Machine-learned estimates follow: all values approximate what the named method would give, and none is a calculation or measurement. Some random noise has been added.

In the case of a single C interstitial located at the Ge(001)/Zr boundary (remark: an idealized interface), the interface segregation energy (referenced to the dopant inside the semiconductor, negative if the best interface site attracts it) from ML-r2SCAN is about -3.11 eV.
For a system consisting of a single Ni interstitial sitting between the IrSn film and the Si(001) surface (remark: an idealized interface), the ML-r2SCAN bulk-to-interface segregation energy is -1.14 eV.
Going by ML-HSE06, the binding energy (separated minus paired, all defects neutral) for one Pt atom in an interstitial position in the first coordination shell of substitutional Mo on the Ge site in germanium should be about 2.0 eV.
With exchange and correlation described by ML-HSE06, the neutral-state binding energy for a substitutional Br atom immediately neighbouring substitutional Sb on the Ge site in germanium is 1.2 eV.
Checked the ML-HSE06 defect binding energy (pair and separate parts all uncharged, positive means bound) for Ag on the Si sublattice as a nearest neighbour of a substitutional Re atom in silicon and got about 0.26 eV.
